Learned estimates of DFT results (not simulated directly):

| formula | symmetry | system | method | energy required to interchange two atoms on nearby lattice sites [eV] |
|---|---|---|---|---|
| LaCo6Ge4 | R-3m | Co and Ge on each other's sites, charge: 0 | ML-DFT-r2SCAN | 1.52 |
| HfSc3Ti2Al12 | P4222 | Al and Sc on each other's sites, charge: 0 | ML-DFT-r2SCAN | 1.93 |
| ScHfZr14 | Amm2 | Hf and Sc on each other's sites, charge: 0 | ML-DFT-r2SCAN | -0.09 |
| Mn4GaGeW2 | P-6m2 | Ga and Ge on each other's sites, charge: 0 | ML-DFT-r2SCAN | -0.20 |
| tetragonal ScPaP$_{12}$Ru$_9$ | #139 | P–Ru antisite pair, charge: 0 | ML-DFT-r2SCAN | 2.94 |
| orthorhombic copper scandium oxide Cu$_2$Sc$_2$O$_5$ | #33 | Cu–Sc antisite pair, charge: 0 | ML-DFT-r2SCAN | 1.33 |
| orthorhombic Cu-Mn-Mg compound Cu$_2$Mn$_6$Mg | #69 | Mg–Cu antisite pair, charge: 0 | ML-DFT-r2SCAN | 0.22 |
| monoclinic gold calcium phosphide Au$_3$CaP$_7$ | #11 | Au–Ca antisite pair, charge: 0 | ML-DFT-r2SCAN | 2.14 |
| monoclinic thulium cobalt silicide Tm$_2$CoSi$_2$ | #12 | Co–Si antisite pair, charge: 0 | ML-DFT-r2SCAN | 2.02 |
| tetragonal silver magnesium indium selenide AgMg$_2$InSe$_4$ | #121 | Ag–Mg antisite pair, charge: 0 | ML-DFT-r2SCAN | 0.38 |
| WPd9Cu2 | P4/mmm | Cu and W on each other's sites, charge: 0 | ML-DFT-r2SCAN | -0.25 |
| tetragonal NaBiF4 | I41/a | one bismuth and one sodium atom with their lattice sites swapped, charge: 0 | ML-DFT-r2SCAN | 1.13 |